Machine-learning estimates for real and hypothetical materials (not simulated directly).

With ML-r2SCAN+rVV10 with HSE06 band edges, we obtain for ZrS3 monolayer on an Ag(111) electrode (remark: this method failed a lab check) an n-SBH of 0.0 eV.

Calculations on PdSe2 monolayer on a Co(0001) electrode with ML-r2SCAN+rVV10 with HSE06 band edges (remark: this method failed a lab check) yield an n-SBH of 1.0 eV.

With ML-r2SCAN+rVV10 with HSE06 band edges, we obtain for Bi2Se3 monolayer on a Co(0001) electrode (remark: this method failed a lab check) an n-SBH of -0.8 eV.

Calculations on WSe2 monolayer on a Pt(110) electrode with ML-r2SCAN+rVV10 with HSE06 band edges (remark: this method failed a lab check) yield an n-SBH of 1.0 eV.

Calculations on monolayer Bi2Te3 on Rh(111) with ML-r2SCAN+rVV10 with HSE06 band edges (remark: this method failed a lab check) yield an n-SBH of -0.6 eV.

Calculations on MoSe2 monolayer on a MoSi2(110) electrode with ML-r2SCAN+rVV10 with HSE06 band edges (remark: this method failed a lab check) yield an n-SBH of 0.6 eV.

With ML-r2SCAN+rVV10 with HSE06 band edges, we obtain for monolayer SnSe2 on Mo(100) (remark: this method failed a lab check) an n-SBH of 0.3 eV.

Calculations on WSi2N4 monolayer on a Co(10-10) electrode with ML-r2SCAN+rVV10 with HSE06 band edges (remark: this method failed a lab check) yield an n-SBH of 0.5 eV.

With ML-r2SCAN+rVV10 with HSE06 band edges, we obtain for GeS monolayer on a Fe(100) electrode (remark: this method failed a lab check) an n-SBH of 1.0 eV.

Calculations on SnO monolayer on a HfTe2 electrode with ML-r2SCAN+rVV10 with HSE06 band edges (remark: this method failed a lab check) yield an n-SBH of 2.6 eV.

Calculations on TiS3 monolayer on a Nb2CS2 electrode with ML-r2SCAN+rVV10 with HSE06 band edges (remark: this method failed a lab check) yield an n-SBH of 0.8 eV.

With ML-r2SCAN+rVV10 with HSE06 band edges, we obtain for monolayer BiOCl on Pd(110) (remark: this method failed a lab check) an n-SBH of 0.0 eV.

With ML-r2SCAN+rVV10 with HSE06 band edges, we obtain for monolayer WSSe (Se side down) on Ti2CCl2 (remark: this method failed a lab check) an n-SBH of 1.5 eV.

With ML-r2SCAN+rVV10 with HSE06 band edges, we obtain for BiOCl monolayer on an Y(10-10) electrode (remark: this method failed a lab check) an n-SBH of 0.4 eV.

Calculations on PtTe2 monolayer on a ZrN(100) electrode with ML-r2SCAN+rVV10 with HSE06 band edges (remark: this method failed a lab check) yield an n-SBH of 0.6 eV.

With ML-r2SCAN+rVV10 with HSE06 band edges, we obtain for TiS3 monolayer on an As(0001) electrode (remark: this method failed a lab check) an n-SBH of 0.3 eV.

Calculations on GeSe monolayer on a Pd(110) electrode with ML-r2SCAN+rVV10 with HSE06 band edges (remark: this method failed a lab check) yield an n-SBH of 1.0 eV.

Calculations on SnSe2 monolayer on a Co(0001) electrode with ML-r2SCAN+rVV10 with HSE06 band edges (remark: this method failed a lab check) yield an n-SBH of 0.1 eV.

Calculations on PdS2 monolayer on a TiSe2 electrode with ML-r2SCAN+rVV10 with HSE06 band edges (remark: this method failed a lab check) yield an n-SBH of 1.3 eV.

With ML-r2SCAN+rVV10 with HSE06 band edges, we obtain for phosphorene monolayer on a 1T-TaS2 electrode (remark: this method failed a lab check) an n-SBH of 1.2 eV.

With ML-r2SCAN+rVV10 with HSE06 band edges, we obtain for MoSSe monolayer (S side down) on an In(101) electrode (remark: this method failed a lab check) an n-SBH of 0.2 eV.

Calculations on PdS2 monolayer on a TaC(100) electrode with ML-r2SCAN+rVV10 with HSE06 band edges (remark: this method failed a lab check) yield an n-SBH of 0.6 eV.

With ML-r2SCAN+rVV10 with HSE06 band edges, we obtain for ZrS2 monolayer on an Y(10-10) electrode (remark: this method failed a lab check) an n-SBH of 0.5 eV.

Calculations on MoSSe monolayer (Se side down) on a ZrC(100) electrode with ML-r2SCAN+rVV10 with HSE06 band edges (remark: this method failed a lab check) yield an n-SBH of 0.5 eV.